Estimates for ideal, clean interfaces

Q: What does ML-r2SCAN+rVV10 give for I4/m Ti4O5 (001) on top of Fm-3m VN (100)?
A: The W_sep is 2.8 J/m^2.

Q: What does ML-r2SCAN+rVV10 give for P4/mmm TaRu (101) on top of I4/mmm Ba2ZnN2 (001) (remark: this method failed a lab check: work of separation)?
A: The W_sep is 2.3 J/m^2.

Task: estimate the ML-r2SCAN+rVV10 result for Pbam Pb3O4 (100) on top of Pnma LaYO3 (100).
Answer: W_sep 1.1 J/m^2

Q: What does ML-r2SCAN+rVV10 give for Fm-3m ThN (100) on top of P63/mmc InSe (0001) (remark: this method failed a lab check: work of separation)?
A: The W_sep is 1.3 J/m^2.

Q: What does ML-r2SCAN+rVV10 give for Pm-3m NiAl (110) on top of P4/nmm LaOF (100) (remark: this method failed a lab check: work of separation)?
A: The W_sep is 1.4 J/m^2.

Task: estimate the ML-r2SCAN+rVV10 result for P42/mnm RuO2 (110) on top of F-43m YNiSb (110) (remark: this method failed a lab check: work of separation).
Answer: W_sep 2.8 J/m^2

Q: What does ML-r2SCAN+rVV10 give for C2/c Pd5B2 (201) on top of P63/mmc Os (10-11)?
A: The W_sep is 4.4 J/m^2.

Q: What does ML-r2SCAN+rVV10 give for CoAl (110) bonded to AlPO4 (10−12) (berlinite structure) (remark: this method failed a lab check: a work of adhesion's change between two substrates)?
A: The W_sep is 0.8 J/m^2.

Q: What does ML-r2SCAN+rVV10 give for P21/m HfTe3 (001) on top of Im-3m Ta (110)?
A: The W_sep is 2.4 J/m^2.

Task: estimate the ML-r2SCAN+rVV10 result for Fddd BaAu2P4 (011) on top of Imma Ca3GeO (110).
Answer: W_sep 1.9 J/m^2

Task: estimate the ML-r2SCAN+rVV10 result for I41/amd TiO2 (101) on top of F-43m NbFeSb (110).
Answer: W_sep 1.5 J/m^2

Q: What does ML-r2SCAN+rVV10 give for P21/c SrBiO3 (10-1) on top of I-42d AgInSe2 (110)?
A: The W_sep is 1 J/m^2.